Machine-learning estimates, not calculations

Formula, Symmetry, System, Functional, Remark, Result
cubic yttrium oxide, No. 206, C-H pair (C_O–Hᵢ), ML-predicted HSE06 hybrid DFT, -, binding energy (positive if they attract) (C_O(+2) + H_i(+1) → C_O–H_i(+3)) 1.6 eV
ceria (CeO2), Fm-3m, N on O's site next to interstitial K, ML-predicted HSE06 hybrid DFT, shallow levels aren't counted, transition level above valence band (+5/+4) 1.41 eV
sinoite (disilicon dinitride oxide), -, Sb-Cl pair (Sb_Si–Clᵢ), ML-estimated HSE06 hybrid DFT, shallow levels aren't counted, transition level above valence band (+1/0) 1.5 eV
4H-SiC, P63mc, In on C's site next to P on Si's site, surrogate HSE06 hybrid DFT, -, binding energy (positive if they attract) (Fermi level at mid-gap) 1.29 eV
monoclinic hafnium oxide, No. 14, Ni-O pair (Ni_Hf–Oᵢ), ML-predicted HSE06 hybrid DFT, shallow levels aren't counted, transition level above valence band (+2/+1) 0.72 eV
zinc telluride, -, "vanadium diffusing interstitially, charge state +2", ML-r2SCAN meta-GGA, -, migration barrier 1.25 eV
aluminum nitride, -, Ge-C pair (Ge_Al–Cᵢ), ML-estimated HSE06 hybrid DFT, -, binding energy (positive if they attract) (between neutral defects) 2.58 eV
diamond (carbon), -, Li-Co pair (Li_C–Coᵢ), ML-HSE06 hybrid DFT, shallow levels aren't counted, transition level above valence band (0/-1) 2.32 eV